* ML BiOCl/Co (101̄0): ML-r2SCAN+rVV10 with HSE06 band edges (remark: this method failed a lab check) Schottky barrier Φ_n -0.36 eV
* ML SnO/Ti (0001): ML-r2SCAN+rVV10 with HSE06 band edges (remark: this method failed a lab check) Schottky barrier Φ_n 1.63 eV
* ML Bi₂Te₃/Bi (011̄2): ML-r2SCAN+rVV10 with HSE06 band edges (remark: this method failed a lab check) Schottky barrier Φ_n -0.65 eV
* ML MoS₂/PtTe₂: ML-r2SCAN+rVV10 with HSE06 band edges (remark: this method failed a lab check) Schottky barrier Φ_n 0.35 eV
* monolayer WSe2 on WSi2(110): ML-r2SCAN+rVV10 with HSE06 band edges (remark: this method failed a lab check) Schottky barrier Φ_n 0.63 eV
* monolayer MoTe2 on IrTe2: ML-r2SCAN+rVV10 with HSE06 band edges (remark: this method failed a lab check) Schottky barrier Φ_n 0.87 eV
* ML SnO/Cu (110): ML-r2SCAN+rVV10 with HSE06 band edges (remark: this method failed a lab check) Schottky barrier Φ_n 1.64 eV
* ML ZrSe₂/1T-TaSe₂: ML-r2SCAN+rVV10 with HSE06 band edges (remark: this method failed a lab check) Schottky barrier Φ_n 0.26 eV
* monolayer α-In2Se3 (octahedral In down) on Rh(100): ML-r2SCAN+rVV10 with HSE06 band edges (remark: this method failed a lab check) Schottky barrier Φ_n -0.05 eV
* ML GaS/Ir (111): ML-r2SCAN+rVV10 with HSE06 band edges (remark: this method failed a lab check) Schottky barrier Φ_n 0.92 eV
* ML ZrS₂/CoSi₂ (110): ML-r2SCAN+rVV10 with HSE06 band edges (remark: this method failed a lab check) Schottky barrier Φ_n 0.43 eV
* ML PbI₂/Cu₃Au (111): ML-r2SCAN+rVV10 with HSE06 band edges (remark: this method failed a lab check) Schottky barrier Φ_n 0.00 eV
* ML HfSe₂/1T-TaSe₂: ML-r2SCAN+rVV10 with HSE06 band edges (remark: this method failed a lab check) Schottky barrier Φ_n 0.32 eV
* ML GeS/ZrC (100): ML-r2SCAN+rVV10 with HSE06 band edges (remark: this method failed a lab check) Schottky barrier Φ_n 1.21 eV
* monolayer SnS on Y(0001): ML-r2SCAN+rVV10 with HSE06 band edges (remark: this method failed a lab check) Schottky barrier Φ_n 0.91 eV
* monolayer ZrS3 on Pb(100): ML-r2SCAN+rVV10 with HSE06 band edges (remark: this method failed a lab check) Schottky barrier Φ_n 0.08 eV